Values estimated by a neural network for materials that may not exist

La3PrBi2B4O15 [Pmc21] was studied in ML-HSE06 (remark: 4f levels left out), where its estimated bandgap energy equals 4.35 eV.

Within ML-HSE06, C32H32Cl2N4Ni [P-1] is found to have an estimated bandgap energy of 3.61 eV.

Sr2SnGeS4 [#124] was studied in ML-HSE06, where its estimated bandgap energy equals 0.48 eV.

Within ML-HSE06, Li2RhAlSb2 [#33] is found to have an estimated bandgap energy of 0.00 eV.